Estimates, from a fitted model

# ML-estimated volume modulus [GPa]; ML-estimated linear thermal expansion coefficient [10⁻⁶ K⁻¹]
WTe5, 27 16.8
Cd3Eu, 43 22.0
C2/c Na0.54Ca0.62Mg0.46Ti0.38Si2O6, 110 7.5
Cs2TeF6, 16 34.8
LaS1.8Se0.2, 70 14.2
K0.415Tl0.415Fe1.72S2, 33 19.3
NdAgSi2, 90 12.9
Fe2Ni2TePb2O12, 170 8.3
Co2O3, 240 8.1
FeSb4S7, 35 14.3
Eu0.5Pr1.5Ir2O7, 190 6.8
TaBAu3, 190 10.5
F-43m LuV0.88Co0.12Bi, 77 10.9
Hf0.3Sc0.8F3.2, 73 -2.0
AlSbO3, 42 11.1
CrTm3Na3AsS9, 50 15.1
SrCe0.85Y0.15O2.925, 110 9.1
GeVO4, 180 7.6
Na0.968Ca0.032Al0.968Co0.032Si2O6, 140 8.2
ZnCeSb2, 63 15.2
Mn3Fe2O8, 160 9.4
MgCaAsF, 59 16.8
Sr0.98Ca0.02Cu5, 80 17.3
Cu9Fe2Ba6O18, 90 13.1